These calculated values have been blurred a little, so none is exact

| compound | space group | case | method | remark | result |
|---|---|---|---|---|---|
| monoclinic HfO2 | - | strontium in place of one hafnium atom beside aluminum in place of one hafnium atom | approximate HSE06 | the host may rearrange around Al_Hf–Sr_Hf(-1) | transition level above valence band (-1/-3) 1.82 eV |
| rutile TiO2 | - | nearest-neighbour pair of a vacant O site and Al at a site normally held by Ti | approximate HSE06 | sensitive to the host's soft mode | complex binding energy with E_F at mid-gap 0.17 eV |
| diamond-cubic Ge | - | complex of carbon at a germanium site and a fluorine interstitial | approximate HSE06 | - | binding energy when E_F lies at the valence band's top 0.56 eV |
| wurtzite AlN | - | nearest-neighbour pair of one Be atom in place of a host Al atom and Zr substituting for Al | approximate HSE06 | - | transition level for 0/-1 relative to the VBM 5.15 eV |
| θ-Al2O3 | - | Hf on Al's site next to a vacancy of Al | approximate HSE06 | at or just beyond a band edge in HSE06 | -2/-3 level below the conduction band minimum -0.29 eV |
| rhombohedral LaAlO3 | R-3c | complex of H at an interstitial site and the Al vacancy at nearest-neighbour separation | approximate HSE06 | the host may rearrange around v_Al–H_i(0); the host may rearrange around v_Al(-1) | fixed-charge binding energy (q = 0) 2.14 eV |
| β-Si3N4 | - | P on the Si site beside Ge replacing a Si atom | approximate HSE06 | Ge_Si–P_Si(-3) has rearranged away from the named sites; some electrons of Ge_Si–P_Si(-3) may be the host's own | binding energy (positive if they attract) (Ge_Si(-2) + P_Si(-1) → Ge_Si–P_Si(-3)) -0.68 eV |
| fluorite CaF2 | - | interstitial H with a single H interstitial as its nearest neighbour | approximate HSE06 | - | complex binding energy for total charge +2 -0.45 eV |
| 4H-SiC | - | Ti replacing a Si atom next to the C vacancy | approximate HSE06 | - | E(+1/0) − E_VBM 1.53 eV |
| hexagonal BN | - | Al_B-V_N pair | approximate HSE06 | - | binding energy associated with Al_B(0) + v_N(+1) → Al_B–v_N(+1) 2.4 eV |
| YF3 | Pnma | Ta atom at an interstitial site [+2], orthorhombic, unpaired electrons: 1 | approximate r2SCAN | - | migration barrier (along [0 1 0]) 1.7 eV |
| α-quartz SiO2 | - | As on Si's site next to interstitial H | approximate HSE06 | - | energy released by the reaction As_Si(-1) + H_i(+1) → As_Si–H_i(0) 3.5 eV |
| diamond cubic Si | Fd-3m | germanium on the silicon site next to interstitial silicon | approximate HSE06 | - | neutral binding energy 0.3 eV |
| sinoite (Si2N2O) | - | complex of a single B atom replacing Si and a single F atom replacing O at nearest-neighbour separation | approximate HSE06 | B_Si–F_O(-2) is lower with its parts further apart; the host may rearrange around B_Si–F_O(-2) | binding energy at E_F = the conduction band's bottom -1.63 eV |
| rutile GeO2 | - | Ge vacancy next to a single F atom replacing O | approximate HSE06 | the host may rearrange around F_O–v_Ge(0); F_O–v_Ge can rearrange into a lower defect; the host may rearrange around v_Ge(-1); v_Ge can rearrange into a lower defect | binding energy of the pair in charge state 0 1.99 eV |
| cubic Sc2O3 | - | vacancy on the Sc sublattice as a nearest neighbour of F substituting for O | approximate HSE06 | the host may rearrange around F_O–v_Sc(+1) | fixed-charge binding energy (q = +1) 0.68 eV |